Task: estimate the ML-r2SCAN+rVV10 result for C16H26N2S2 (P-1) (remark: without LO-TO splitting).
Answer: highest phonon wavenumber at q = 0 (without LO–TO splitting) 3240 cm⁻¹

Q: What does ML-DFT (r2SCAN) give for La₂Al₂GaGeSeO₈ (#36) (remark: without LO-TO splitting)?
A: The highest phonon wavenumber at q = 0 (without LO–TO splitting) is 844 cm⁻¹.

Q: What does ML-DFT (r2SCAN) give for Ba₆Ir₃O₁₄ (#143) (remark: without LO-TO splitting)?
A: The highest phonon wavenumber at q = 0 (without LO–TO splitting) is 753 cm⁻¹.

Task: estimate the ML-DFT (r2SCAN) result for Fe₂Si₂O₇ (#2) (remark: without LO-TO splitting).
Answer: highest phonon wavenumber at q = 0 (without LO–TO splitting) 1078 cm⁻¹

Task: estimate the ML-r2SCAN+rVV10 result for ordered Bi₂Se₁.₅S₁.₅ (#26) (remark: without LO-TO splitting).
Answer: highest phonon wavenumber at q = 0 (without LO–TO splitting) 272 cm⁻¹

Q: What does ML-DFT (r2SCAN) give for Ti3Pt4Bi4 (I-42m) (remark: without LO-TO splitting)?
A: The highest phonon wavenumber at q = 0 (without LO–TO splitting) is 242 cm⁻¹.

Task: estimate the ML-DFT (r2SCAN) result for Ba2Si3O8 (Pcca) (remark: without LO-TO splitting).
Answer: highest phonon wavenumber at q = 0 (without LO–TO splitting) 1152 cm⁻¹

Task: estimate the ML-r2SCANh result for monoclinic ZnWO₄ (remark: without LO-TO splitting).
Answer: highest phonon wavenumber at q = 0 (without LO–TO splitting) 913 cm⁻¹